Approximate values: calculated results with some random noise added.

The approximate HSE06 + spin-orbit coupling number for the electron barrier height shift of Se for Ge in plane 3 (site 5, with 2 Ge and 2 Si as neighbours) at a contact of amorphous Ti0.50(Si,Ge)0.50 on Si0.5Ge0.5, wide sample 7 is about -0.37 eV.
Within approximate r²SCAN (VASP, relaxed), the electron barrier height shift for the P-on-Si defect in atomic layer 3 (site 1, next to 4 Si atoms) of the Si/amorphous Co₀.₅₀Si₀.₅₀ junction, sample 3 comes to -0.59 eV.
Result for the B-on-Si defect in atomic layer 3 (site 2, next to 4 Si atoms) of the Si/amorphous Ti₀.₃₃Si₀.₆₇ junction, sample 3, approximate r²SCAN (VASP, relaxed) level, electron barrier height shift: 0.69 eV.
Next is substitutional Al on Si site 1 (2 Ti and 4 Si neighbors) in the film of the amorphous Ti₀.₅₀Si₀.₅₀/Si contact (sample 6), where approximate r²SCAN (VASP, relaxed) puts the electron barrier height shift at 0.19 eV.
Applied to S for Ge in plane 1 (site 2, with 2 Ge and 2 Si as neighbours) at a contact of amorphous Ti0.50(Si,Ge)0.50 on Si0.5Ge0.5, sample 7, approximate r²SCAN (VASP, relaxed) gives the electron barrier height shift as -0.3 eV.
As for Se substituting for Ge in plane 5 (site 3, 1 Ge and 3 Si neighbors) at the a-Ti₀.₅₀(Si,Ge)0.50/Si₀.₅Ge₀.₅ interface, sample 4, the electron barrier height shift with approximate HSE06 + spin-orbit coupling comes out at about -0.56 eV.
The table lists the approximate r²SCAN (Ansatz, on VASP's structure) electron barrier height shift for S for Si in the film (site 2, with 5 Ti and 3 Si as neighbours) at a contact of amorphous Ti0.50Si0.50 on Si, sample 1 as about 0.19 eV.
Question: For the Ge-site As impurity in the amorphous overlayer of Ti₀.₃₃(Si,Ge)0.67/Si₀.₅Ge₀.₅ contact sample #4 (site #5, neighbors Ti ×3, Ge ×2, Si ×1), what is the electron barrier height shift in approximate HSE06 + spin-orbit coupling? Answer: about -0.1 eV.
The entry for C for Si in plane 3 (site 1, with 4 Si as neighbours) at a contact of amorphous Ni0.50Si0.50 on Si, sample 1 records the approximate r²SCAN (VASP, relaxed) electron barrier height shift as -0.03 eV.
